Estimates, from a fitted model

# ML-estimated bulk modulus B [GPa]
ClPd = 35.2
Gd$_{2}$SiO$_{5}$ = 116
Nd$_{4}$BGa = 51
Bi$_{3}$TeI$_{0.94}$Br$_{0.06}$ = 31.0
CrGdAs$_{3}$ = 94
Cd$_{3}$LuBa = 37.7
OsO3 = 188
TbTiCTl = 102
hexagonal NiMnSe [P6$_{3}$/mmc, hexagonal] = 81
GaZnBa$_{2}$O$_{6}$ = 101
YBS$_{3}$ = 65
I$_{2}$Pt = 21.7
Fe$_{2}$Te$_{3}$O$_{8}$ = 41.0
CaTi$_{0.9}$Si$_{1.1}$O$_{5}$ = 125
Cr$_{2}$ZnTe$_{4}$ = 57
Ti$_{0.25}$Hf$_{0.75}$N$_{1.33}$ = 237